ML estimates (not simulated directly)

Formula	Symmetry	Theory	Cohesive energy E_c [eV/atom]
B2P5Sr12	C2/m	ML-r2SCAN+rVV10	3.60
Al3Ni	Cmcm	ML-DFT (r2SCAN)	4.15
Ba2I3La4	P-3m1	ML-r2SCAN+rVV10	3.85
Pd12Sb3Zn	P4/mmm	ML-DFT (r2SCAN)	4.02
AgAu2La	Cmcm	ML-DFT (r2SCAN)	4.03
Y6TaGa15Mo3W8	R3m	ML-DFT (r2SCAN)	5.06
Ni19Ge12B12Pt19	C2	ML-DFT (r2SCAN)	5.44
AcGa2Si2	P21/c	ML-DFT (r2SCAN)	4.16
Cs5F2H4SbZn	P-1	ML-DFT (r2SCAN)	2.43
AlLa8Sn2	C2/m	ML-DFT (r2SCAN)	4.25
Mg2PtTe5	R-3m	ML-r2SCAN+rVV10	3.30
BrGdLaLuO4	P2/m	ML-DFT (r2SCAN)	6.61